Estimates, from a fitted model

Columns: ML-estimated linear thermal expansion coefficient [×10⁻⁶ K⁻¹]; ML-estimated highest phonon frequency [cm⁻¹]; ML-estimated melting point [kelvin]; ML-estimated bulk modulus K [gigapascals]
Al2BaBi12Ge4Se27: 14.4 284 989 40.3
CaNaP: 20.4 262 1478 44.3
Nb0.05Ta0.95P0.83: 7.1 434 2371 205
Al0.05Fe0.95CoSiO4: 8.5 958 1576 142
BaCr2S4 (space group Fd-3m): 10.2 380 1725 71
InNSiTi3: 9.7 555 1877 168
Ti0.91Ta0.09: 9.5 263 1697 107